Surrogate-model predictions

Calculations on one Sn atom in place of a host Zr atom in the first coordination shell of substitutional Be on the Zr site in monoclinic ZrO2 in P21/c with surrogate HSE06 (remark: shallow levels aren't counted) yield a -2/-4 level relative to the VBM of 4.37 eV.

Calculations on B at a N site paired with a K atom at an interstitial site in bulk hexagonal BN with estimated HSE06 yield a binding energy when E_F lies at the conduction band's bottom of 2.58 eV.

Calculations on Ta in place of one Si atom next to Ta substituting for Si in beta-Si3N4 in P63/m with ML-HSE06 (remark: shallow levels aren't counted) yield a transition level below conduction band (-1/-2) of 0.72 eV.

With ML-HSE06, we obtain for W on La's site next to interstitial Na in rhombohedral LaAlO3 a reaction energy gain for W_La(-2) + Na_i(+1) + e⁻ → W_La–Na_i(-2) of 1.04 eV.